Machine-learning estimates, not calculations

Q: What does ML-predicted HSE06 give for the Ni_i defect and substitutional Ca on the Ga site side by side in zinc-blende GaAs [F-43m]?
A: The neutral complex dissociation energy is 0.77 eV.

Q: What does ML-predicted r2SCAN give for migration of interstitial ruthenium in ZnO [P63mc] (wurtzite, charge 0)?
A: The kinetic barrier to long-range diffusion is 1.26 eV.

Q: What does ML-predicted HSE06 give for C replacing O adjacent to vanadium in an interstitial position in m-HfO2?
A: The binding energy (positive if bound) for C(O)^1+ + vanadium(i)^2+ ⇌ (C(O)-vanadium(i))^3+ is 1.34 eV.

Task: estimate the ML-HSE06 result for a chromium interstitial beside a missing oxygen atom in m-ZrO2.
Answer: binding energy evaluated at the host's own trapped hole's level -0.8 eV